Formula; Symmetry; System; Method; Remark; Result
P6/mmm YB2(10-10) on Pm-3m BaSnO3(100); -; -; ML-r2SCAN+rVV10; this method failed a lab check; work of separation 3.57 J/m²
W₂Rh₅Ir; Amm2; (100) surface plane; an ML model of the study of adsorption in HSE06 (starting from r2SCAN's structures); -; adsorption energy of H by HSE06 -0.89 eV
BaMg₂Bi₂(0001) on top of Ge₄As₂Te₇(0001); -; -; ML-r2SCAN+rVV10; this method failed a lab check; work of separation 0.43 J/m²
Ca₄AsBr₅; Cmmm; (130) surface plane; ML-r2SCAN; -; ionization potential 4.49 eV